Approximate values from a learned model for possibly hypothetical materials (not calculations).

According to ML-r2SCAN+U, (NH4)2NaTmF6 (Fm-3m) (remark: 4f levels left out) has an estimated dE_g^dir/d ln V of -5.43 eV.

At the ML-r2SCAN+rVV10 level, Sb2OSe2 (P-1) shows a stiffness coefficient c66 of 17.2 GPa.

At the ML-DFT-r2SCAN level, UBiSn (P-62m, No. 189) shows a bulk resistivity × electron mean free path of 35.8 ×10⁻¹⁶ Ω m².

According to ML-DFT-r2SCAN, Zr8Pt3Ag (P4/mmm, No. 123) has an energy of the lowest plasmon mode of 13.4 eV.

At the ML-DFT-r2SCAN level, a neutral Sc vacancy in ScCr2Al5 (P3m1, No. 156) (Sc-rich) shows an unrelaxed E_form of 2.84 eV.

At the ML-r2SCAN+U shifted to the HSE06 gap level, CrHfNbO6 (P-1, No. 2) shows a refractive index n_c at 589 nm of 2.27.

According to ML-DFT-r2SCAN, Zn2Ti2N3 (C2/m, No. 12) has a stiffness coefficient c33 of 308 GPa.

According to ML-DFT-r2SCAN, Zr32Zn7Ga8Cu (P4/mmm, No. 123) has an average interband contribution to Im(ε) in the 800–2500 nm range of 43.8.